BaMoOSi2 (I-4m2)
functional: ML-DFT-r2SCAN
resistivity times mean free path: 31.5 ×10⁻¹⁶ Ω m²

Ru$_6$Ga$_5$Ge (Cmmm)
functional: ML-DFT-r2SCAN
resistivity times mean free path: 7.3 ×10⁻¹⁶ Ω m²

MgNi2Si2 (I4/mmm)
functional: ML-DFT-r2SCAN
resistivity times mean free path: 9.9 ×10⁻¹⁶ Ω m²

MnFe$_4$Ga (P$\bar{6}$)
functional: ML-DFT-r2SCAN
resistivity times mean free path: 12.5 ×10⁻¹⁶ Ω m²

K2Cu9O12 (Cmmm)
functional: ML-DFT-r2SCAN
resistivity times mean free path: 63.3 ×10⁻¹⁶ Ω m²

MgPdCuAu (F-43m)
functional: ML-DFT-r2SCAN
resistivity times mean free path: 8.6 ×10⁻¹⁶ Ω m²

La2InS (P-1)
functional: ML-r2SCAN+rVV10
resistivity times mean free path: 29.9 ×10⁻¹⁶ Ω m²

Tb$_4$RuIn (F$\bar{4}$3m)
functional: ML-DFT-r2SCAN
resistivity times mean free path: 44.6 ×10⁻¹⁶ Ω m²

Hf$_4$Rh$_5$Ir (C2/m)
functional: ML-DFT-r2SCAN
resistivity times mean free path: 21.9 ×10⁻¹⁶ Ω m²

Zn2Ga3CuSn6 (P3m1)
functional: ML-DFT-r2SCAN
resistivity times mean free path: 15.8 ×10⁻¹⁶ Ω m²

TiGa$_2$Ni$_{18}$Ge$_2$Ir (P4/mmm)
functional: ML-DFT-r2SCAN
resistivity times mean free path: 20.4 ×10⁻¹⁶ Ω m²

Mg3Co (P63cm)
functional: ML-DFT-r2SCAN
resistivity times mean free path: 23.8 ×10⁻¹⁶ Ω m²

YCu5B3 (Cmcm)
functional: ML-DFT-r2SCAN
resistivity times mean free path: 14.3 ×10⁻¹⁶ Ω m²

HfRe4ZnTe2 (P4/mmm)
functional: ML-DFT-r2SCAN
resistivity times mean free path: 22.4 ×10⁻¹⁶ Ω m²

CaTiNbRu2 (I-4m2)
functional: ML-DFT-r2SCAN
resistivity times mean free path: 16.0 ×10⁻¹⁶ Ω m²

Sc$_5$NbMn$_4$ (P4/mmm)
functional: ML-DFT-r2SCAN
resistivity times mean free path: 18.1 ×10⁻¹⁶ Ω m²

MgTi$_3$V$_5$O$_{16}$ (P1)
functional: ML-DFT-r2SCAN
resistivity times mean free path: 262 ×10⁻¹⁶ Ω m²

AgZn$_5$Al$_2$ (Pbam)
functional: ML-DFT-r2SCAN
resistivity times mean free path: 7.8 ×10⁻¹⁶ Ω m²

Mn$_6$AgPt$_2$ (C2/m)
functional: ML-DFT-r2SCAN
resistivity times mean free path: 21.5 ×10⁻¹⁶ Ω m²

CrCu$_5$Au$_6$ (Cmmm)
functional: ML-DFT-r2SCAN
resistivity times mean free path: 12.6 ×10⁻¹⁶ Ω m²

La$_2$Pt$_3$Au (P4/mmm)
functional: ML-DFT-r2SCAN
resistivity times mean free path: 19.7 ×10⁻¹⁶ Ω m²

Y$_3$CoMg (P$\bar{1}$)
functional: ML-DFT-r2SCAN
resistivity times mean free path: 34.1 ×10⁻¹⁶ Ω m²

Y$_2$IrPd$_3$Ge$_4$ (P$\bar{4}$m2)
functional: ML-DFT-r2SCAN
resistivity times mean free path: 14.4 ×10⁻¹⁶ Ω m²

Sc$_3$Ag$_2$ (I4/mmm)
functional: ML-DFT-r2SCAN
resistivity times mean free path: 18.0 ×10⁻¹⁶ Ω m²

LaTi$_3$Ga$_7$Co$_4$Rh$_3$ (P3m1)
functional: ML-DFT-r2SCAN
resistivity times mean free path: 34.9 ×10⁻¹⁶ Ω m²

Ca$_2$Cu$_3$Ni$_4$ (Fmmm)
functional: ML-DFT-r2SCAN
resistivity times mean free path: 15.9 ×10⁻¹⁶ Ω m²

Y$_2$RuZn (P4/mmm)
functional: ML-DFT-r2SCAN
resistivity times mean free path: 11.9 ×10⁻¹⁶ Ω m²

Ca$_{18}$Hf$_6$Ir$_3$C$_3$N (Imm2)
functional: ML-r2SCAN+rVV10
resistivity times mean free path: 42.7 ×10⁻¹⁶ Ω m²

ZrNiCuAg (F$\bar{4}$3m)
functional: ML-DFT-r2SCAN
resistivity times mean free path: 10.7 ×10⁻¹⁶ Ω m²

LaAu$_2$Al$_2$ (P4/nmm)
functional: ML-DFT-r2SCAN
resistivity times mean free path: 13.6 ×10⁻¹⁶ Ω m²

Sr$_2$Pd$_3$SnP$_4$ (P$\bar{4}$m2)
functional: ML-DFT-r2SCAN
resistivity times mean free path: 24.9 ×10⁻¹⁶ Ω m²

Y$_7$In$_6$Ni$_2$Te$_{10}$ (P$\bar{6}$2m)
functional: ML-DFT-r2SCAN
resistivity times mean free path: 58.2 ×10⁻¹⁶ Ω m²